Machine-learning estimates, not calculations

ML-predicted HSE predicts that Si-vacancy-assisted migration of Si-site Lu in 3C-CSi (q=0) has a migration barrier of 5.82 eV.